Calculated results with some random noise added

We ran approximate HSE06 on interstitial Li with the Ca-on-Ga substitution as its nearest neighbour in wurtzite GaN and found that its association energy for Ca_Ga(0) + Li_i(+1) → Ca_Ga–Li_i(+1) is 0.21 eV.

We ran approximate HSE06 on the nearest-neighbour pair of the P monovacancy and S occupying one P site in zinc-blende GaP (remark: S_P–v_P(-1) can rearrange into a lower defect; the host may rearrange around S_P–v_P(-1); S_P–v_P can rearrange into a lower defect; v_P can rearrange into a lower defect) and found that its binding energy (positive if they attract) (S_P(+1) + v_P(-2) → S_P–v_P(-1)) is 1.3 eV.

When a nearest-neighbor pair of a missing O atom and As on the Si site in alpha-quartz SiO2 (P3221) is calculated with approximate HSE06 (remark: the host may rearrange around As_Si–v_O(+1)), the reaction energy gain for As_Si(+1) + v_O(0) → As_Si–v_O(+1) is 2.82 eV.

When Si on the B sublattice immediately neighbouring the Si_B substitutional defect in zinc-blende BN is calculated with approximate HSE06, the complex binding energy, Si_B(+1) + Si_B(+1) → Si_B–Si_B(+2) is -1.01 eV.